Estimated by a model fitted to DFT

When the WC (11-20)/PrB6 (111) interface is calculated with ML-estimated r2SCAN+rVV10, the ideal work of separation is 3.41 J/m².
We ran ML-estimated r2SCAN+rVV10 on the NdSe (100)/Co2MnGa (110) interface and found that its ideal work of separation is 2.1 J/m².
We ran ML-estimated r2SCAN+rVV10 on the NaHoS2 (10-14)/ZnSnAs2 (110) interface and found that its ideal work of separation is 0.58 J/m².
When the WC (11-20)/DyH2 (111) interface is calculated with ML-estimated r2SCAN+rVV10, the ideal work of separation is 2.75 J/m².
When the Hf5Te4 (110)/LaRhO3 (001) interface is calculated with ML-estimated r2SCAN+rVV10 (remark: this method failed a lab check: work of separation), the ideal work of separation is 2.09 J/m².
We ran ML-estimated r2SCAN+rVV10 on Fm-3m Ir(100) on Fm-3m Mg2Sn(110) (remark: this method failed a lab check: work of separation) and found that its ideal work of separation is 3.69 J/m².
We ran ML-estimated r2SCAN+rVV10 on the WC (10-11)/ZrC (100) interface and found that its ideal work of separation is 3.05 J/m².
We ran ML-estimated r2SCAN+rVV10 on the Pb (100)/tetragonal HfO2 (001) interface (remark: this method failed a lab check: work of separation) and found that its ideal work of separation is 0.48 J/m².